Estimates for ideal, clean interfaces

ML-r2SCAN+rVV10 run on LaPb₃(100) on NdSb(100) finished: ideal work of separation = 0.97 J/m2
ML-r2SCAN+rVV10 run on CuZn(110) on a Si₃N₄(0001) (α-silicon nitride structure) substrate (remark: this method failed its lab check) finished: ideal work of separation = 1.43 J/m2